Machine-learning estimates, not calculations

| formula | theory | remark | interfacial work of separation [J/m^2] |
|---|---|---|---|
| Ni(001) on Nb2O5(111) (B-type pentoxide structure) | ML-predicted r²SCAN+rVV10 | this method failed a lab check: a work of adhesion's change between two substrates | 1.71 |
| tetragonal Nb$_5$Te$_4$(100) grown on cubic Cs$_2$GeF$_6$(110) | ML-predicted r²SCAN+rVV10 | this method failed a lab check: work of separation | 0.19 |
| orthorhombic NiGe(011) grown on cementite-type Cr$_3$C(010) | ML-predicted r²SCAN+rVV10 | - | 3.97 |
| Im-3m Nb(100) on Pnma BaCl2(100) | ML-predicted r²SCAN+rVV10 | this method failed a lab check: work of separation | 0.82 |
| Cmcm CaAg(010) on Cmc21 K2S3(110) | ML-predicted r²SCAN+rVV10 | this method failed a lab check: work of separation | 1.07 |
| R-3m Ca2AsI(10-14) on Pm-3m K3AuO(110) | ML-predicted r²SCAN+rVV10 | - | 0.51 |
| B2 TbZn(100) grown on L12 Ni$_3$Si(110) | ML-predicted r²SCAN+rVV10 | - | 4.15 |
| L12 VRh$_3$(110) grown on fcc Cu(110) | ML-predicted r²SCAN+rVV10 | - | 3.89 |
| cubic Mg$_2$Si(111) grown on cubic ZnTe(111)B | ML-predicted r²SCAN+rVV10 | - | 0.97 |
| Cu(001)/W5Si3-type Mo$_5$Si$_3$(101) | ML-predicted r²SCAN+rVV10 | this method has passed no lab check, and failed one on pairs that react | 3.57 |
| CsCl-type HoMg(100) grown on oP$_{10}$-CrB$_4$(101) | ML-predicted r²SCAN+rVV10 | - | 3.74 |
| R-3m Sb(0001) on I-42m Cu2ZnGeS4(110) | ML-predicted r²SCAN+rVV10 | this method failed a lab check: work of separation | 0.38 |
| Pd(111)/β-YF3-type YF$_3$(001) | ML-predicted r²SCAN+rVV10 | this method failed a lab check: a work of adhesion's change between two substrates | 0.72 |
| Be(0001)/anti-anatase-type Mo$_2$N(101) | ML-predicted r²SCAN+rVV10 | this method has passed no lab check, and failed one on pairs that react | 3.44 |
| hexagonal PdTe(10$\bar{1}$0) grown on hexagonal VP(10$\bar{1}$0) | ML-predicted r²SCAN+rVV10 | - | 1.13 |
| cubic ScS(100) grown on orthorhombic CaTiO$_3$(001) | ML-predicted r²SCAN+rVV10 | this method failed a lab check: work of separation | 1.19 |